ML-r2SCAN+rVV10 shifted to the HSE06 gap gives monoclinic Tl2Hg3S4 (C2/c) a refractive index at 589 nm of 3.1.

ML-r2SCAN+rVV10 gives R-3m Sb(0001) on Pm-3m NdB6(111), fit 2 a shortest distance across of 2.6 Å.